Machine-learning estimates, not calculations

ML-estimated r²SCAN+rVV10 predicts that MgPd(100) on top of TaN(10-10) [P-6m2] has a work of separation W<sub>sep</sub> of 2.21 J/m².
ML-estimated r²SCAN+rVV10 predicts that Ag(111) on top of YGa<sub>2</sub>(10-11) has a work of separation W<sub>sep</sub> of 1.97 J/m².
ML-estimated r²SCAN+rVV10 predicts that Zn(0001) on top of MgF<sub>2</sub>(101) (remark: this method failed a lab check: work of separation) has a work of separation W<sub>sep</sub> of 0.33 J/m².
ML-estimated r²SCAN+rVV10 predicts that La<sub>2</sub>Zr<sub>2</sub>O<sub>7</sub>(110) on top of MgS(100) has a work of separation W<sub>sep</sub> of 0.87 J/m².
ML-estimated r²SCAN+rVV10 gives Ti<sub>2</sub>AlN(10-10) on top of RuB<sub>2</sub>(001) a work of separation W<sub>sep</sub> of 3.52 J/m².
ML-estimated r²SCAN+rVV10 predicts that CuInS<sub>2</sub>(110) on top of SrTa<sub>2</sub>O<sub>6</sub>(001) has a work of separation W<sub>sep</sub> of 0.53 J/m².
ML-estimated r²SCAN+rVV10 gives Y<sub>2</sub>BiO<sub>2</sub>(001) on top of ilmenite-type CaSnO<sub>3</sub>(0001) (remark: this method failed a lab check: work of separation) a work of separation W<sub>sep</sub> of 1.92 J/m².
ML-estimated r²SCAN+rVV10 gives Ru(0001) on top of Ga<sub>2</sub>AsP(100) [zincblende (110)] (remark: this method failed a lab check: work of separation) a work of separation W<sub>sep</sub> of 2.48 J/m².
ML-estimated r²SCAN+rVV10 predicts that SrPd<sub>2</sub>(111) on top of Pb(110) has a work of separation W<sub>sep</sub> of 1.9 J/m².
ML-estimated r²SCAN+rVV10 predicts that LuS(100) on top of ZrB<sub>2</sub>(0001) has a work of separation W<sub>sep</sub> of 3.55 J/m².
ML-estimated r²SCAN+rVV10 predicts that In(101) on top of SnWO<sub>4</sub>(010) (remark: this method failed a lab check: work of separation) has a work of separation W<sub>sep</sub> of 0.35 J/m².
ML-estimated r²SCAN+rVV10 predicts that Ni(111) on top of Pd<sub>2</sub>Si(10−11) (remark: this method has passed no lab check, and failed one on pairs that react) has a work of separation W<sub>sep</sub> of 3.18 J/m².
ML-estimated r²SCAN+rVV10 gives MnIr(112) on top of tetragonal BaTiO<sub>3</sub>(100) (remark: this method failed a lab check: work of separation) a work of separation W<sub>sep</sub> of 1.93 J/m².
ML-estimated r²SCAN+rVV10 predicts that Hf<sub>2</sub>Si(001) on top of BAsO<sub>4</sub>(100) (remark: this method failed a lab check: work of separation) has a work of separation W<sub>sep</sub> of 3.93 J/m².
ML-estimated r²SCAN+rVV10 gives Ta(110) on N-ended TaN(0001) (tungsten carbide structure) (remark: this method has passed no lab check, and failed one on pairs that react) a work of separation W<sub>sep</sub> of 6.57 J/m².
ML-estimated r²SCAN+rVV10 gives AlInP<sub>2</sub>(112) [zincblende (110)] on top of YSF(10-10) a work of separation W<sub>sep</sub> of 0.82 J/m².